Surrogate-model predictions

Calculations on P63/mmc RhTe(10-10) on I4/mcm TiSb2(101) with ML-r2SCAN+rVV10 yield a work of separation (WoS) of 1.04 J/m2.

Calculations on a CaBr2(100) (Pnnm)/SrS(100) (Fm-3m) junction with ML-r2SCAN+rVV10 yield a work of separation (WoS) of 0.48 J/m2.

Calculations on a Fe4N(110) (Pm-3m)/TlBr(100) (Pm-3m) junction with ML-r2SCAN+rVV10 (remark: this method failed a lab check: work of separation) yield a work of separation (WoS) of 0.85 J/m2.

With ML-r2SCAN+rVV10, we obtain for a RuO2(100) (P42/mnm)/CaSO4(100) (Cmcm) junction (remark: this method failed a lab check: work of separation) a work of separation (WoS) of 0.38 J/m2.